Wherever a method is named below, the value is a machine-learned estimate of what it would give, not a calculation or measurement. Some random noise has been added.

The work of separation after relaxation obtained with ML-predicted r2SCAN+rVV10 for Ni(111) on TaN-ended TaN(11-21) (ε-TaN structure) with an amount of N equivalent to 0.10 ML where the two meet (remark: this method has passed no lab check, and failed one on pairs that react) is about 3.3 J/m2.
Within ML-predicted r2SCAN, the segregation energy (best interface site versus semiconductor bulk, negative values favour pile-up) for the In-on-Ge substitution in the interfacial region of Zn/Ge(001) (remark: an idealized interface) comes to -1.3 eV.
Here the defect-defect binding energy for the first-neighbour pair formed by an extra B atom between lattice sites and substitutional In on the Ge site in Ge (Fd-3m) (remark: all defects neutral) is given by ML-predicted HSE06 as 1.17 eV.
In this work, the neutral complex binding energy for the nearest-neighbour configuration of Se on the Ge sublattice and a single O atom replacing Ge in SiGe (F-43m) at the ML-predicted HSE06 level is 1.6 eV.
Property: neutral-pair binding energy; system: the 1NN complex of Ta at an interstitial site with the Mn_In substitutional defect in In2O3; ML-predicted HSE06 value: 2.4 eV.
This section concerns the 1NN complex of Ta occupying one Ge site with the Ta-on-Si substitution in SiGe (F-43m) (remark: all defects neutral), whose binding energy in ML-predicted HSE06 is 2.3 eV.
For a system consisting of Sc (hcp) on Si(001) with interstitial vanadium at the interface (remark: an idealized interface), the ML-predicted r2SCAN best-site segregation energy is -2.3 eV.
For the Tl(0001)/C40-type TaSi2(10-11) boundary decorated with 4.1 atoms of Mn per square nanometre (remark: not checked against measurements), the interfacial work of separation (both surfaces relaxed, impurity retained by the one that binds it more strongly) at the ML-predicted r2SCAN level of theory is about 1.41 J/m2.
As for Ag(111) deposited over 1/2 ML of Mn on delafossite-type PdCoO2(01-12) (remark: this method has passed no lab check, and failed one on pairs that react), the interfacial work of separation with ML-predicted r2SCAN+rVV10 comes out at 2.2 J/m2.
For the defect-pair binding energy (all species neutral, positive for attraction) of the first-neighbour pair formed by interstitial H and an extra Li atom between lattice sites in silicon, ML-predicted HSE06 yields 0.8 eV.
